Compound & Symmetry & Case & Method & Remark & Result \\
\hline
Pt3Pd on amorphous ZrO2 with 7 O/nm² between them & - & - & ML-r2SCAN & a learned potential made the glass; this method failed a lab check & metal gate effective work function 6.18 eV \\
Ti2C2Sb & C2/c & - & ML-r2SCAN & - & E$_f$ -0.61 eV/atom \\
Im-3m V(110) on P-3m1 BaMg2Sb2(0001) & - & - & ML-r2SCAN+rVV10 with HSE06 band edges & this method failed a lab check & Schottky barrier height for electrons 0.08 eV \\
Pb$_3$GeO$_4$ & I$\bar{4}$3m & - & ML-r2SCAN & - & estimated bandgap 1.40 eV \\
YAu on GaAs(110) & - & - & ML-r2SCAN & - & interfacial energy -0.43 J/m² \\
Ni$_3$FeP$_2$ & Ibam & - & ML-r2SCAN & - & estimated bandgap 0.00 eV \\
SiGe(110)/LaPt$_5$ interface & - & - & ML-r2SCAN & - & interfacial energy -0.41 J/m² \\
Bi$_2$ScRb$_3$ & Ibam & - & ML-r2SCAN+rVV10 & - & mean linear CTE at 300 K 23.7 ×10⁻⁶ K⁻¹ \\
Y$_2$Sb & P$\bar{4}$m2 & - & ML-r2SCAN+rVV10 & - & E$_f$ -0.96 eV/atom \\
In$_{0.25}$Al$_{0.75}$P$_{0.4375}$Sb$_{0.5625}$/AlP$_{1-x}$Sb$_x$ (x = 0.6875) heterojunction, (110) orientation, at the in-plane lattice constant of In$_{0.625}$Ga$_{0.375}$As & - & - & ML-HSE06 + spin-orbit coupling & this method failed a lab check & conduction band lineup (AlP$_{0.3125}$Sb$_{0.6875}$ measured from In$_{0.25}$Al$_{0.75}$P$_{0.4375}$Sb$_{0.5625}$) -0.05 eV \\
ZrSe$_3$ monolayer supported on Ni(111) & - & - & ML-r2SCAN+rVV10 & - & work per unit area to rigidly separate the interface 1.89 J/m² \\
TaC2O6 & P-3 & (20-21) surface, from the bulk band edges & ML-HSE06 & - & IP 9.39 eV \\